crystal; space group; case; theory; remark; result
amorphous Zn0.21Sb0.79; -; -; ML-r2SCAN+rVV10; a learned potential made the glass; ρ 6.07 g/cm3
Tb2Pd2Bi; P4/mbm; single Bi ↔ Pd site swap, charge: 0; ML-r2SCAN; -; antisite pair formation energy (nearby sites) 1.70 eV
Er4MoC3N2; R-3m; -; ML-r2SCAN; 4f levels left out; estimated band gap 0.00 eV
CaInBr3; Cmcm; -; ML-r2SCAN+rVV10; -; estimated band gap 3.27 eV
amorphous Si0.34Mg0.3La0.21Al0.15O1.52; -; -; ML-r2SCAN; a learned potential made the glass; energy of formation per atom -3.16 eV/atom
HfNbP2Pd4; Pmc21; -; ML-r2SCAN; -; ħω_p 2.23 eV
BaLaGa4; P6/mmm; (10-13) surface; ML-r2SCAN; -; surface energy σ 0.92 J m⁻²
ScYSe3; Cmcm; scandium antisite on the yttrium site, under the most favorable growth conditions for the defect; ML-r2SCAN+rVV10 with HSE06 band edges; further charges may be stable; defect formation enthalpy with the Fermi energy at midgap 0.18 eV
V2IrC; Cmcm; -; ML-r2SCAN; -; electrical resistivity at 300 K 25.4 uOhm cm
ammonium tetrafluorogallate; I4/mcm; -; ML-r2SCAN; -; K_0 63 GPa
BiB3P12; P-1; temperature: 300 K; ML-r2SCAN; -; lattice thermal conductivity without isotope scattering 8.4 W/mK
1L arsenene on a copper(110) electrode; -; -; ML-r2SCAN+rVV10; -; unrelaxed work of separation W_sep 1.26 J m⁻²